Estimated by a model fitted to DFT

SrAg₅ (101̄0) (P6/mmm) deposited on ZrSi₂ (010) (Cmcm) by ML-estimated r2SCAN+rVV10 -> work of interfacial separation 2.29 J m-2
Fm-3m TiN(100) on P42/n Zr3Si(100) by ML-estimated r2SCAN+rVV10 -> work of interfacial separation 2.45 J m-2
Ho (0001) (P6₃/mmc) deposited on MgTe (101̄0) (P6₃mc) by ML-estimated r2SCAN+rVV10 (remark: this method failed a lab check: work of separation) -> work of interfacial separation 1.16 J m-2
Mg(0001) on MoSi2(101) (molybdenum disilicide structure) by ML-estimated r2SCAN+rVV10 (remark: this method has passed no lab check, and failed one on pairs that react) -> work of separation (WoS) 2.08 J m-2
Mo₂C (111) (Pbcn) deposited on NdPdBi (110) (F4̄3m) by ML-estimated r2SCAN+rVV10 (remark: this method failed a lab check: work of separation) -> work of interfacial separation 2.61 J m-2
Cu₃Au (110) (Pm3̄m) deposited on ZnSnF₆ (011̄2) (R3̄) by ML-estimated r2SCAN+rVV10 (remark: this method failed a lab check: work of separation) -> work of interfacial separation 0.62 J m-2
R-3m Bi2GeTe4(0001) on P-3m1 MgI2(0001) by ML-estimated r2SCAN+rVV10 -> work of interfacial separation 0.23 J m-2
Fm-3m BaTe(100) on Pm-3m Na3OCl(100) by ML-estimated r2SCAN+rVV10 -> work of interfacial separation 0.51 J m-2
BaAg₅ (101̄0) (P6/mmm) deposited on Ti₃Al (101̄0) (P6₃/mmc) by ML-estimated r2SCAN+rVV10 -> work of interfacial separation 2.84 J m-2
Fm-3m TaC(100) on R-3m Sb2Te3(0001) by ML-estimated r2SCAN+rVV10 (remark: this method failed a lab check: work of separation) -> work of interfacial separation 0.69 J m-2
Fm-3m Ac(100) on I4/mmm TiH2(112) by ML-estimated r2SCAN+rVV10 -> work of interfacial separation 1.61 J m-2
Cr₃C (010) (Pnma) deposited on YRh₂ (111) (Fd3̄m) by ML-estimated r2SCAN+rVV10 -> work of interfacial separation 4.3 J m-2
NdGa₂ (0001) (P6/mmm) deposited on CoSi₂ (111) (Fm3̄m) by ML-estimated r2SCAN+rVV10 -> work of interfacial separation 2.83 J m-2
P4/mmm MnIr(101) on C2/m Y2Si2O7(010) by ML-estimated r2SCAN+rVV10 (remark: this method failed a lab check: work of separation) -> work of interfacial separation 1.13 J m-2
Nb₂Se₃ (101̄) (P2₁/m) deposited on CoB (110) (Pnma) by ML-estimated r2SCAN+rVV10 -> work of interfacial separation 1.59 J m-2
TiPtGe (110) (F4̄3m) deposited on CaIn₂P₂ (101̄0) (P6₃/mmc) by ML-estimated r2SCAN+rVV10 -> work of interfacial separation 1.68 J m-2
Fd-3m LaNi2(100) on P63/mmc Sm(0001) by ML-estimated r2SCAN+rVV10 -> work of interfacial separation 2.38 J m-2
CuAu (101)/Ga₂O₃ (010) (β-gallia type) by ML-estimated r2SCAN+rVV10 (remark: this method failed a lab check: a work of adhesion's change between two substrates) -> work of separation (WoS) 1.44 J m-2
Ru₂Si (010) (Pnma) deposited on Ag (110) (Fm3̄m) by ML-estimated r2SCAN+rVV10 -> work of interfacial separation 2.49 J m-2
P63/mmc Na3Sb(0001) on I-42d CaGeN2(101) by ML-estimated r2SCAN+rVV10 -> work of interfacial separation 1.2 J m-2
NaCl (100) (Fm3̄m) deposited on RuS₂ (100) (Pa3̄) by ML-estimated r2SCAN+rVV10 -> work of interfacial separation 0.6 J m-2
Rb₂S₃ (100) (Cmc2₁) deposited on Cu₃VS₄ (110) (P4̄3m) by ML-estimated r2SCAN+rVV10 -> work of interfacial separation 0.83 J m-2
P63/mmc Ti2AlN(0001) on Cmcm KCuO2(010) by ML-estimated r2SCAN+rVV10 (remark: this method failed a lab check: work of separation) -> work of interfacial separation 0.52 J m-2
Pnma NiSi(111) on F-43m AlAs(110) by ML-estimated r2SCAN+rVV10 (remark: this method failed a lab check: work of separation) -> work of interfacial separation 1.77 J m-2
ThGe (100) (Fm3̄m) deposited on CaHBr (001) (P4/nmm) by ML-estimated r2SCAN+rVV10 (remark: this method failed a lab check: work of separation) -> work of interfacial separation 0.28 J m-2
ScPt₃ (100) (Pm3̄m) deposited on AgAlS₂ (110) (I4̄2d) by ML-estimated r2SCAN+rVV10 (remark: this method failed a lab check: work of separation) -> work of interfacial separation 1.81 J m-2
CuS₂ (110) (Pa3̄) deposited on Zr₃Al₃C₅ (0001) (P6₃/mmc) by ML-estimated r2SCAN+rVV10 -> work of interfacial separation 2.35 J m-2
Y₃Al₅O₁₂ (110) (Ia3̄d) deposited on Rb₂Te (110) (Fm3̄m) by ML-estimated r2SCAN+rVV10 -> work of interfacial separation 1.08 J m-2
Pt₂Si₃ (0001) (P6₃/mmc) deposited on CdGeAs₂ (110) (I4̄2d) by ML-estimated r2SCAN+rVV10 (remark: this method failed a lab check: work of separation) -> work of interfacial separation 1.4 J m-2
Mo (110)/TaN-terminated TaN (0001) (ε-TaN type) by ML-estimated r2SCAN+rVV10 (remark: this method has passed no lab check, and failed one on pairs that react) -> work of separation (WoS) 3.81 J m-2
Pbcn Mo2C(010) on I4/mmm Ca4As2O(101) by ML-estimated r2SCAN+rVV10 (remark: this method failed a lab check: work of separation) -> work of interfacial separation 1.91 J m-2
LaSF (101) (P4/nmm) deposited on ZnSe (100) (F4̄3m) by ML-estimated r2SCAN+rVV10 -> work of interfacial separation 0.81 J m-2